Formula; Method; Remark; Mean bond length [Å]
amorphous B15.1Si15.1La9.6O45.7N14.4; ML-r2SCAN+rVV10; a learned potential made the glass; 1.952
amorphous (La0.7Al0.3)2O3; ML-r2SCAN+rVV10; a learned potential made the glass; 2.332
amorphous Al-Hf-Sr-Ti-O (cation ratio Al:Hf:Sr:Ti = 48:28:19:5); ML-r2SCAN+rVV10; a learned potential made the glass; 2.100
amorphous arsenic-tellurium-selenium (33 at.% As, 53 at.% Te and 14 at.% Se); ML-r2SCAN+rVV10; a learned potential made the glass; 2.635
amorphous Zn63Si20Ge17 oxide; ML-r2SCAN+rVV10; a learned potential made the glass; 1.884
amorphous tantalum-gallium-tellurium (26 at.% Ta, 24 at.% Ga and 50 at.% Te); ML-r2SCAN+rVV10; a learned potential made the glass; 2.708
amorphous Hf-Al-Nb-O (cation ratio Hf:Al:Nb = 46:30:24); ML-r2SCAN+rVV10; a learned potential made the glass; 2.007
amorphous Ti-Zr-Nb-O (cation ratio Ti:Zr:Nb = 50:29:21); ML-r2SCAN+rVV10; a learned potential made the glass; 2.010
amorphous germanium-antimony-tellurium (48 at.% Ge, 21 at.% Sb and 31 at.% Te); ML-r2SCAN+rVV10; a learned potential made the glass; 2.666
amorphous Si23.5Ga17O34N25.6; ML-r2SCAN+rVV10; a learned potential made the glass; 1.801
amorphous In-Sn-Si-Ga-O (cation ratio In:Sn:Si:Ga = 37:36:16:11); ML-r2SCAN+rVV10; a learned potential made the glass; 2.031
amorphous silicon-nitrogen-oxygen (64 at.% Si, 26 at.% N and 10 at.% O, 2.511 g/cm3); ML-r2SCAN+rVV10; a learned potential made the glass; 2.016
tin-lanthanum glass (52 at.% Sn and 48 at.% La); ML-r2SCAN+rVV10; a learned potential made the glass; 3.196
amorphous Si30Ba10O40.2N19.8; ML-r2SCAN+rVV10; a learned potential made the glass; 2.136
amorphous In-Si-Zn-Hf-O (cation ratio In:Si:Zn:Hf = 38:28:26:8); ML-r2SCAN+rVV10; a learned potential made the glass; 1.989
amorphous Zn77In19Si4 oxide; ML-r2SCAN+rVV10; a learned potential made the glass; 2.010
amorphous Al22.5Si12.1In8.7O28.4N28.4; ML-r2SCAN+rVV10; a learned potential made the glass; 1.919
amorphous Al-Hf-Si-O (cation ratio Al:Hf:Si = 59:24:17); ML-r2SCAN+rVV10; a learned potential made the glass; 1.877
amorphous Zn71Al15In14 oxide; ML-r2SCAN+rVV10; a learned potential made the glass; 1.981
amorphous germanium-antimony-tellurium-sulfur (27 at.% Ge, 25 at.% Sb, 22 at.% Te and 26 at.% S); ML-r2SCAN+rVV10; a learned potential made the glass; 2.608
amorphous Hf25.3La16.2O25.7N32.8; ML-r2SCAN+rVV10; a learned potential made the glass; 2.297
cobalt-copper-tantalum-silicon glass (79 at.% Co, 10 at.% Cu, 7 at.% Ta and 4 at.% Si); ML-r²SCAN; a learned potential made the glass; 2.537
amorphous aluminum-silicon-nitrogen (59 at.% Al, 32 at.% Si and 9 at.% N, 2.042 g/cm3); ML-r2SCAN+rVV10; a learned potential made the glass; 2.307
amorphous Nb-Al-Te-O (cation ratio Nb:Al:Te = 59:24:17); ML-r2SCAN+rVV10; a learned potential made the glass; 1.917